Estimated by a model fitted to DFT

| Crystal | Space group | System | Method | Remark | Result |
|---|---|---|---|---|---|
| hafnon, HfSiO4 | - | 1NN complex of Al occupying one Hf site with F substituting for O | ML-HSE06 | - | complex binding energy with E_F at mid-gap 1.01 eV |
| rutile SnO2 | - | Cd at a site normally held by Sn immediately neighbouring a single H interstitial | ML-predicted HSE06 | - | defect-pair binding energy for Cd_Sn(-1) + H_i(+1) → Cd_Sn–H_i(0) 1.05 eV |
| 4H-SiC | - | Au on the Si site paired with Sn substituting for Si | ML-predicted HSE06 | shallow levels aren't counted | CBM-referenced depth of ε(-2/-3) 0.28 eV |
| α-Al2O3 | - | nearest-neighbor pair of lithium on the aluminum site and arsenic on the oxygen site | ML-estimated HSE06 | - | binding energy for As_O(+3) + Li_Al(0) → As_O–Li_Al(+3) 5.31 eV |
| c-BAs | - | C on As's site next to interstitial Fe | ML-HSE06 | - | binding energy (positive if they attract) (C_As(-1) + Fe_i(0) → C_As–Fe_i(-1)) 0.4 eV |
| monoclinic ZrO2 | - | complex of one Ga atom in place of a host Zr atom and the In_Zr substitutional defect at nearest-neighbour separation | ML-HSE06 | - | fixed-charge binding energy for Ga_Zr(+1) + In_Zr(0) → Ga_Zr–In_Zr(+1) 1.3 eV |
| zinc-blende GaSb | F-43m | Ti-on-Ga substitution next to Te occupying one Sb site | estimated HSE06 | shallow levels aren't counted | transition level above valence band (+2/0) 0.57 eV |
| bixbyite In2O3 | - | interstitial Cr and the B-on-In substitution on neighbouring sites | ML-HSE06 | - | binding energy (positive if they attract) (B_In(0) + Cr_i(+3) → B_In–Cr_i(+3)) 1.31 eV |
| bulk 2H-WSe2 | - | Zr on W's site next to interstitial H | surrogate HSE06 | - | binding energy of the neutral pair 1.74 eV |
| rock-salt TiC | - | Ca_C–V_C pair | ML-predicted r2SCAN | - | diffusion barrier 4.92 eV |
| C | Fd-3m | interstitial Sb atoms, q = +3, diamond-cubic | ML-estimated HSE06 | - | kinetic barrier to long-range diffusion 5.08 eV |
| CaF2 | Fm-3m | mobile interstitial Hf in the +2 charge state, fluorite-type | ML-HSE06 | - | migration barrier 2.38 eV |
| β-Si3N4 | - | complex of Si at a N site and a Cr atom at an interstitial site | surrogate HSE06 | - | binding energy (Fermi level at mid-gap) 1.68 eV |
| cubic Y2O3 | Ia-3 | complex of Si replacing an Y atom and a Sn_Y substitution | ML-predicted HSE06 | - | binding energy of the -4 complex 0.32 eV |
| rutile GeO2 | P42/mnm | single Sr atom replacing Ge in the first coordination shell of a single Cd atom replacing Ge | estimated HSE06 | shallow levels aren't counted | ε(0/-1) referenced to the valence band edge 1.24 eV |
| InGaZnO4 | P2/m | La substituting for Zn next to Sn at an In site, an ordered alloy | estimated HSE06 | - | binding energy for all-neutral constituents -0.23 eV |
| bulk 2H-WS2 | - | W vacancy next to a F_i interstitial | ML-estimated HSE06 | - | binding energy (positive if they attract) (v_W(0) + F_i(-1) + h⁺ → v_W–F_i(0)) 0.95 eV |
| wurtzite ZnO | - | C on Zn's site next to interstitial N | estimated HSE06 | shallow levels aren't counted | +2/+1 charge-state transition energy above the VBM 0.37 eV |
| monoclinic HfO2 | P21/c | nearest-neighbor pair of lithium replacing a hafnium atom and an aluminum atom occupying a hafnium site | estimated HSE06 | - | binding energy for Al_Hf(-1) + Li_Hf(-1) → Al_Hf–Li_Hf(-2) 0.87 eV |
| BeO | - | interstitial Hf in charge state +4, wurtzite | surrogate r2SCAN | - | migration energy 2.79 eV |
| silicon | - | Na_i-Si_i complex | ML-estimated HSE06 | - | binding energy (positive if they attract) (Na_i(+1) + Si_i(0) → Na_i–Si_i(+1)) 0.56 eV |
| α-quartz SiO2 | - | substitutional Zn on the Si site and a single Na interstitial on neighbouring sites | ML-estimated HSE06 | - | association energy for Zn_Si(0) + Na_i(+1) → Zn_Si–Na_i(+1) 0.67 eV |
| 2H-MoS2 | P63/mmc | I on the S site paired with a H interstitial | ML-HSE06 | shallow levels aren't counted | thermodynamic charge transition level (+2/0) from the valence band 0.52 eV |
| Ge | - | Sb interstitial in charge state 0, diamond-cubic | ML-predicted HSE06 | - | migration energy 0.75 eV |
| HfZrO4 | Pc | nearest-neighbour pair of Fe at an interstitial site and a vacancy on the Zr sublattice, an ordered alloy | surrogate HSE06 | - | complex binding energy for total charge +2 3.53 eV |
| hexagonal La2O3 | P-3m1 | Sc occupying one La site adjacent to the Be interstitial | ML-estimated HSE06 | shallow levels aren't counted | transition level for +2/0 relative to the VBM 4.05 eV |
| zinc-blende SiGe | F-43m | vanadium (V, which isn't a vacancy) on Si's site next to interstitial H, an ordered alloy | ML-HSE | - | pair binding energy (vanadium_Si (q = 0) + H_i (q = +1) ⇌ (vanadium_Si-H_i) (q = +1), > 0 is attractive) 0.48 eV |
| cubic GaAs | - | Br_As-N_As pair | estimated HSE06 | shallow levels aren't counted | ε(+2/0) − E_V 0.97 eV |
| hexagonal GaN | - | complex of the Be interstitial and an extra Co atom between lattice sites at nearest-neighbour separation | ML-predicted HSE06 | - | binding energy (positive if they attract) (between neutral defects) 0.05 eV |
| h-BN | P63/mmc | B on N's site next to interstitial vanadium (V, which isn't a vacancy) | ML-predicted HSE06 | - | binding energy Eb for B_N[0] + vanadium_i[2+] -> (B_N-vanadium_i)[2+] (positive = bound) 1.92 eV |
| ZnSe | - | interstitial La atoms in the +3 charge state, zinc-blende | surrogate HSE06 | - | long-range migration barrier 1.35 eV |
| MgO | Fm-3m | Fe on interstitial sites carrying total charge +3, rock-salt | ML-estimated r2SCAN | - | migration barrier 0.88 eV |